At the ML-r2SCAN+U level, the (1 0 3) surface of Sr2NiF6 (I4/mmm) shows an estimated gap at face of 4.1 eV.
At the ML-r2SCAN + SOC level, Na2TiF6 (P-31m) shows a r2SCAN gap with the coupling of 5.7 eV.
According to ML-r2SCAN+U, TlSr2SbO6 (R-3) (at 300 K) has a heat capacity weighted anharmonic linewidth percent of frequency of 6.1.
At the ML-r2SCAN meta-GGA level, Nb2O5 (C2/m) shows an elastic constant (C13) of 99 GPa.
According to ML-r2SCAN meta-GGA, Ti2RhGa (P4/mmm) (remark: probably metallic, and in good metals electrons carry most of the heat) has a minimum lattice thermal conductivity of 1.0 W/(m K).
According to ML-HSE06 + SOC, Cd0.125Zn0.875O/In0.25Al0.625Ga0.125N on ZnO(0001) has an estimated second layer's gap of 3.2 eV.
At the ML-r2SCAN meta-GGA level, Hf3ZrCo6NiAt8 (I4/mmm) shows a Poisson ratio of 0.25.
According to ML-r2SCAN+rVV10, AgNO3 (P4_332) has a cohesive energy of 3.6 eV/atom.